These calculated values have been blurred a little, so none is exact

When a defect pair of a substitutional Ti impurity at the Si site and a missing Si atom (TiSi–VSi) in 4H-SiC is calculated with approximate HSE06 hybrid DFT (remark: Ti_Si–v_Si can rearrange into a lower defect), the (3-/2-) CTL above the VBM is 2.28 eV.